ML-r²SCAN predicts that a TaMoN/Si (110) stack has a specific interface energy γ<sub>i</sub> of 0.43 J m-2.
ML-r2SCAN+rVV10 gives I41/amd YSi2(001) on P-4m2 AlInAs2(100) [zincblende (110)] (remark: this method failed a lab check) a work per unit area to separate the interface into two free surfaces of 1.02 J m-2.
ML-HSE06 + spin-orbit coupling gives the interface of ZnSe with Hg<sub>0.4375</sub>Zn<sub>0.5625</sub>S, pseudomorphic on ZnTe(001) (remark: this method failed a lab check) a CBM of Hg<sub>0.4375</sub>Zn<sub>0.5625</sub>S relative to ZnSe of -0.72 eV.
ML-r²SCAN gives a Rh<sub>2</sub>Sb/BP (001) stack a specific interface energy γ<sub>i</sub> of 0.76 J m-2.